Estimates only: a machine-learned model predicted what each named method would give, and no value below is a calculation or measurement. Some random noise has been added.

Here the solute segregation energy (energy with the dopant at its preferred interface site less that with it in the semiconductor) for the nitrogen interstitial at the junction of Mo3Ga (relaxed from COD 4003990) and Si(111) (remark: an idealized interface) is given by ML-predicted r²SCAN as about -2.11 eV.
What does ML-predicted r²SCAN give for the interface segregation energy (lowest-energy interface site minus semiconductor bulk site) of the Fe_i defect at an interface site in the PdCu/Ge(001) stack (remark: an idealized interface)? -2.55 eV.
ML-predicted r²SCAN segregation energy per atom (most stable interface position minus a position inside the semiconductor) for carbon occupying one Ge site at the interface between CaSi (CrB type) and Ge(001) (remark: an idealized interface): -0.6 eV.
The ML-predicted r²SCAN interface segregation energy (referenced to the dopant inside the semiconductor, negative if the best interface site attracts it) for Ca on SiGe(001) with the manganese interstitial at the interface (remark: an idealized interface) is about -1.28 eV.
Going by ML-predicted r²SCAN, the segregation energy (best interface site versus semiconductor bulk, negative values favour pile-up) for the HfGe/Si(111) heterointerface hosting a single zinc atom replacing Si (remark: an idealized interface) should be about -2.2 eV.
For an extra scandium atom between lattice sites at the interface that Ge(110) forms with VGe2 (remark: an idealized interface), the energy of segregation (dopant at the optimal interface site minus dopant in the semiconductor) at the ML-predicted r²SCAN level of theory is -2.78 eV.
We consider the Hf3Si2 (U3Si2 type)/Si(111) heterointerface hosting interstitial ruthenium (remark: an idealized interface), for which the ML-predicted r²SCAN bulk-to-interface segregation energy is -2.6 eV.
As for NbNi3 on Si(001) with a substitutional aluminum atom at the interface (remark: an idealized interface), the dopant segregation energy with ML-predicted r²SCAN comes out at -1.2 eV.
With exchange and correlation described by ML-predicted r²SCAN, the dopant segregation energy for a single silver interstitial in the interfacial region of Ga/Si(111) (remark: an idealized interface) is -2.38 eV.
